Approximate values: calculated results with some random noise added.

The entry for a film of crystalline Sc on a-ZrO2, with 2 O/nm² at the interface (remark: a learned potential made the glass) records the approximate r2SCAN meta-GGA unrelaxed work of separation as about 5.15 J/m².
If approximate r2SCAN+rVV10 is used for 1L-MoTe2 on a ZrSiSe electrode, the resulting unrelaxed work of separation is about 0.6 J/m².
The approximate r2SCAN+rVV10 functional places the unrelaxed work of separation for 1L-MoSSe (Se side down) on an Ir(110) electrode at about 1.8 J/m².
In this work, the unrelaxed work of separation for 1L-PbI2 on a Mg(0001) electrode at the approximate r2SCAN+rVV10 level is 0.00 J/m².
The approximate r2SCAN+rVV10 data give the unrelaxed work of separation for 1L-BiOBr on a Ga(010) electrode as 0.21 J/m².
With exchange and correlation described by approximate r2SCAN meta-GGA, the unrelaxed work of separation for a film of crystalline HfTaN2 on a-HfO2, with 2 O/nm² at the interface (remark: a learned potential made the glass) is 2.11 J/m².
Method: approximate r2SCAN+rVV10; property: unrelaxed work of separation; structure: monolayer GeS on Pd(111); value: 2.0 J/m².
Based on approximate r2SCAN+rVV10, the unrelaxed work of separation for 1L-BiOCl on a RhTe2 electrode is estimated at 0.01 J/m².
Estimated unrelaxed work of separation for a film of AlNi on a-SiO2 (remark: a learned potential made the glass) (approximate r2SCAN meta-GGA): 0.71 J/m².
For the unrelaxed work of separation for largely disordered Al3Cu on amorphous ZrO2 with 2 O/nm² between them (remark: a learned potential made the glass), the approximate r2SCAN meta-GGA value is 2.4 J/m².
Based on approximate r2SCAN+rVV10, the unrelaxed work of separation for 1L-ZrSe3 on an In(101) electrode (remark: the sheet didn't stay whole) is estimated at about 0.90 J/m².
